A fitted model's guesses:

Calculations on Ca/Mn site exchange in monoclinic Ca₂Mn₃Al₈ (No. 12) (charge: 0) with ML-r2SCAN+U yield a formation energy of a close antisite pair of 1.66 eV.
With ML-r2SCAN with HSE06's shift, we obtain for amorphous Al7Se55Te38 (remark: a learned potential made the glass; this method failed a lab check) an estimated optical band gap (Tauc) of 0.79 eV.
With ML-HSE, we obtain for the (010) triclinic Mo₃Te₄Se₂ surface (No. 1) (from the bulk band edges) an IP of 5.19 eV.
Calculations on a-Si₀.₆₃Ta₀.₃₇O₁.₉₉N₀.₁₃ with ML-r²SCAN (remark: a learned potential made the glass) yield a formation energy per atom of -2.78 eV per atom.
With ML-r2SCAN+rVV10 with HSE06 band edges, we obtain for GeSe(100) with a SnTe(110) overlayer a valence band discontinuity ΔEv (positive if higher in SnTe) of 0.62 eV.
With ML-r2SCAN+rVV10 with HSE06 band edges, we obtain for P4/nmm LiOH(001) on P21/c LaTaO4(100) a valence band discontinuity ΔEv (positive if higher in LiOH) of -0.52 eV.
Calculations on GaN covered by Sc₀.₆Y₀.₄O₀.₉₁N₀.₃₉ with ML-r2SCAN with hybrid band edges (remark: a learned potential made the glass; this method failed a lab check) yield a conduction band discontinuity ΔEc (positive if higher in Sc₀.₆Y₀.₄O₀.₉₁N₀.₃₉) of 1.06 eV.
Calculations on C migration by the vacancy mechanism in C3(BO3)(PO4) (Cm) (charge: 2, path: the easiest) with ML-r2SCAN on a learned potential's paths yield an activation barrier for hopping of 1.35 eV.